Machine-learning estimates, not calculations

compound & method & remark & result \\
\hline
TaB(111) covered by Nb(110) & ML-estimated r2SCAN+rVV10 & this method has passed no lab check, and failed one on pairs that react & interface separation energy 4.76 J/m2 \\
Ti$_6$O(0001)/ZrSiSe(001) & ML-estimated r2SCAN+rVV10 & - & work of separation per unit area 2.65 J/m2 \\